Machine-learning estimates, not calculations

[ML-r²SCAN+rVV10] orthorhombic SiSe2 (110) with a tetragonal CuAu (101) overlayer (remark: this method failed a lab check: work of separation): ideal work of separation (W_sep) = 0.42 J m-2
[ML-r²SCAN+rVV10] orthorhombic Ag2O3 (110) with an orthorhombic ThS2 (001) overlayer: ideal work of separation (W_sep) = 3.27 J m-2
[ML-r²SCAN+rVV10] trigonal Ti2O (0001) with a tetragonal Sn (100) overlayer: ideal work of separation (W_sep) = 2.95 J m-2
[ML-r²SCAN+rVV10] cubic Gd3Ga5O12 (110) with a cubic TiN (100) overlayer (remark: this method failed a lab check: work of separation): ideal work of separation (W_sep) = 1.69 J m-2
[ML-r²SCAN+rVV10] rutile-type RuO2 (110) with a cubic ZrRu (100) overlayer: ideal work of separation (W_sep) = 6.02 J m-2
[ML-r²SCAN+rVV10] Fd-3m TiW(111) [bcc (111)] on P63/mmc Mo2GaC(0001): ideal work of separation (W_sep) = 5.1 J m-2
[ML-r²SCAN+rVV10] SiO2 (100) (I-42d) with a cubic YZn (110) overlayer (remark: this method failed a lab check: work of separation): ideal work of separation (W_sep) = 2.81 J m-2
[ML-r²SCAN+rVV10] cubic BaTe (100) with a cubic LuPd (100) overlayer (remark: this method failed a lab check: work of separation): ideal work of separation (W_sep) = 1.07 J m-2
[ML-r²SCAN+rVV10] Fm-3m Mg2Si(111) on Fm-3m ScN(100): ideal work of separation (W_sep) = 0.84 J m-2
[ML-r²SCAN+rVV10] orthorhombic OsP2 (101) with a tetragonal Ba2Nb5O9 (001) overlayer (remark: this method failed a lab check: work of separation): ideal work of separation (W_sep) = 1.67 J m-2
[ML-r²SCAN+rVV10] NaCl-type LiI (110) with an orthorhombic K2PtS2 (001) overlayer: ideal work of separation (W_sep) = 0.25 J m-2
[ML-r²SCAN+rVV10] trigonal BaSb2O6 (11-20) with a tetragonal Pt3Ge (101) overlayer (remark: this method failed a lab check: work of separation): ideal work of separation (W_sep) = 1.38 J m-2